Within ML-DFT-r2SCAN, trigonal AcAlMoO6 in P312, #149 is found to have a conduction-band effective mass parallel to the ab plane of 1.27 m₀. rhombohedral BaAl2S4 in R-3, #148 was studied in ML-r2SCAN+rVV10, where its conduction-band effective mass parallel to the ab plane equals 1.02 m₀. Within ML-DFT-r2SCAN, tetragonal SrZn2Sn2O7 in I4/mmm, #139 is found to have a conduction-band effective mass parallel to the ab plane of 0.239 m₀. tetragonal Ba4SrS5 in I4/mmm, #139 was studied in ML-r2SCAN+rVV10, where its conduction-band effective mass parallel to the ab plane equals 0.39 m₀. Within ML-r2SCAN+U, Mg2TaTiO6 in R3 is found to have a conduction-band effective mass parallel to the ab plane of 6.9 m₀. Within ML-r2SCAN+U, hexagonal Mn2W3O8 in P63mc, #186 is found to have a conduction-band effective mass parallel to the ab plane of 5.2 m₀. Within ML-r2SCAN+rVV10, rhombohedral Rb3Y3TiSe8 in R-3m, #166 is found to have a conduction-band effective mass parallel to the ab plane of 1.21 m₀. Within ML-r2SCAN+rVV10, Li2BaMgCl6 in R-3 is found to have a conduction-band effective mass parallel to the ab plane of 0.60 m₀. trigonal KSbP2O8 in P-3, #147 was studied in ML-DFT-r2SCAN, where its conduction-band effective mass parallel to the ab plane equals 1.08 m₀. tetragonal Ba2CdZn2S5 in I-4m2, #119 was studied in ML-r2SCAN+rVV10, where its conduction-band effective mass parallel to the ab plane equals 0.29 m₀. tetragonal CdAgPS4 in I-4, #82 was studied in ML-r2SCAN+rVV10, where its conduction-band effective mass parallel to the ab plane equals 0.48 m₀. tetragonal LaVO4 in I41/a, #88 was studied in ML-DFT-r2SCAN, where its conduction-band effective mass parallel to the ab plane equals 2.63 m₀. Within ML-r2SCAN+rVV10, hexagonal K5AgP2 in P63/mmc, #194 is found to have a conduction-band effective mass parallel to the ab plane of 0.34 m₀. Within ML-r2SCAN+U, CrNb2O6 in P42/mnm is found to have a conduction-band effective mass parallel to the ab plane of 1.71 m₀. Within ML-DFT-r2SCAN, trigonal LiAcSbH in P3m1, #156 is found to have a conduction-band effective mass parallel to the ab plane of 0.34 m₀. hexagonal KGeP in P63mc, #186 was studied in ML-r2SCAN+rVV10, where its conduction-band effective mass parallel to the ab plane equals 0.280 m₀. SrBaMo2O8 in I-4m2 was studied in ML-DFT-r2SCAN, where its conduction-band effective mass parallel to the ab plane equals 1.30 m₀. Within ML-DFT-r2SCAN, rhombohedral Cs3H6TeO6Cl3 in R-3c, #167 is found to have a conduction-band effective mass parallel to the ab plane of 1.09 m₀. Within ML-DFT-r2SCAN, K2SnTeO6 in R3 is found to have a conduction-band effective mass parallel to the ab plane of 0.43 m₀. Within ML-r2SCAN+rVV10, Hg2AsCl in I-42d is found to have a conduction-band effective mass parallel to the ab plane of 0.122 m₀. Within ML-r2SCAN+rVV10, SrGe3I8 in R-3m is found to have a conduction-band effective mass parallel to the ab plane of 0.265 m₀. DyBi2O4Br in P4/mmm was studied in ML-DFT-r2SCAN, where its conduction-band effective mass parallel to the ab plane equals 0.222 m₀. tetragonal BaSe3 in P-421m, #113 was studied in ML-r2SCAN+rVV10, where its conduction-band effective mass parallel to the ab plane equals 0.50 m₀. Within ML-DFT-r2SCAN, tetragonal NaLi2VO4 in I-42m, #121 is found to have a conduction-band effective mass parallel to the ab plane of 3.4 m₀. Na3MnPd3S8 in R-3m was studied in ML-DFT-r2SCAN, where its conduction-band effective mass parallel to the ab plane equals 0.43 m₀. Within ML-r2SCAN+rVV10, rhombohedral Rb3Sc3TiSe8 in R-3m, #166 is found to have a conduction-band effective mass parallel to the ab plane of 1.10 m₀. Within ML-DFT-r2SCAN, rhombohedral Sr6HoSc(BiO3)6 in R-3, #148 is found to have a conduction-band effective mass parallel to the ab plane of 1.16 m₀. Within ML-DFT-r2SCAN, trigonal MgPt(PO4)2 in P-3, #147 is found to have a conduction-band effective mass parallel to the ab plane of 7.9 m₀. rhombohedral Hf2Pa2BiCl15 in R-3, #148 was studied in ML-r2SCAN+rVV10, where its conduction-band effective mass parallel to the ab plane equals 10.1 m₀. Within ML-DFT-r2SCAN, tetragonal CdZnSi2Sb4 in I-4, #82 is found to have a conduction-band effective mass parallel to the ab plane of 0.123 m₀. Within ML-r2SCAN+rVV10, Sr2ScO3Br in P4/nmm is found to have a conduction-band effective mass parallel to the ab plane of 0.52 m₀. Within ML-r2SCAN+rVV10, tetragonal FrK2Ca2Cl7 in I4/mmm, #139 is found to have a conduction-band effective mass parallel to the ab plane of 0.42 m₀.